Calculated results with some random noise added

compound & space group & system & functional & remark & result \\
\hline
zinc-blende InP & - & complex of one Si atom in place of a host In atom and Cd at a site normally held by In at nearest-neighbour separation & approximate HSE06 & - & binding energy of the 0 complex -0.01 eV \\
silicon & - & nearest-neighbor pair of Sn at a Si site and substitutional B on the Si sublattice & approximate HSE06 & - & Fermi-level-dependent binding energy at mid-gap 0.61 eV \\
Hf0.5Zr0.5O2 in hafnia's polar orthorhombic form, with Hf and Zr in alternate (001) planes & - & La_Zr-Mg_Hf complex & approximate HSE06 & the host may rearrange around La_Zr–Mg_Hf(+2); the host may rearrange around La_Zr(+1); the host may rearrange around Mg_Hf(+1); a lower state of Mg_Hf(+1) may be missing & defect-pair binding energy for La_Zr(+1) + Mg_Hf(+1) → La_Zr–Mg_Hf(+2) 0.74 eV \\
polar orthorhombic HfO2 & - & Ti_Hf-Zr_Hf pair & approximate HSE06 & the host may rearrange around Ti_Hf(+2) & pair binding energy (Ti_Hf(+2) + Zr_Hf(0) → Ti_Hf–Zr_Hf(+2)) 0.38 eV \\
zinc-blende GaAs & - & S-on-As substitution paired with the Sn_Ga substitutional defect at nearest-neighbour distance & approximate HSE06 & - & charge-neutral pair binding energy 0.39 eV \\
hexagonal BN & - & single B vacancy and a single N vacancy side by side & approximate HSE06 & v_B can rearrange into a lower defect & energy gain upon v_B(-1) + v_N(+1) → v_B–v_N(0) 4.95 eV \\
quartz (SiO2) & P3221 & B on Si's site next to F on O's site & approximate HSE06 & B_Si–F_O(-2) has rearranged away from the named sites & energy released by the reaction B_Si(-1) + F_O(-1) → B_Si–F_O(-2) -0.99 eV \\
β-Ga2O3 & - & C on O's site next to Hf on Ga's site & approximate HSE06 & - & defect-pair binding energy for C_O(-2) + Hf_Ga(+1) → C_O–Hf_Ga(-1) 0.9 eV \\
4H-SiC & P63mc & Si at a site normally held by C and the Ti_Si substitutional defect on neighbouring sites & approximate HSE06 & - & charge-conserving binding energy for Si_C(+1) + Ti_Si(0) + 2 h⁺ → Si_C–Ti_Si(+3) 0.99 eV \\
wurtzite AlN & - & Ga replacing an Al atom next to a N_i interstitial & approximate HSE06 & - & binding energy (positive if they attract) (Ga_Al(0) + N_i(+1) → Ga_Al–N_i(+1)) -0.5 eV \\
wurtzite GaN & - & nearest-neighbour configuration of Sc occupying one Ga site and the Ga vacancy & approximate HSE06 & Sc_Ga–v_Ga can rearrange into a lower defect & binding energy evaluated at the valence band's top 0.03 eV \\
bixbyite In2O3 & Ia-3 & Hf on In's site next to Sn on In's site & approximate HSE06 & - & complex binding energy, Hf_In(+1) + Sn_In(+1) → Hf_In–Sn_In(+2) -0.5 eV \\
HfSiO4 & I41/amd & aluminum in place of one silicon atom paired with a hydrogen atom at an interstitial site & approximate HSE06 & - & binding energy (positive if they attract) (Fermi level at mid-gap) 0.58 eV \\